At the ML-r2SCAN level, As4 Ca1 Cd1 K4 Si2 (space group C2/m) shows a non-SOC r2SCAN band gap of 1.2 eV.

According to ML-r2SCAN, Ca1 Na2 S4 Sn1 (space group I-42m) has a non-SOC r2SCAN band gap of 2.9 eV.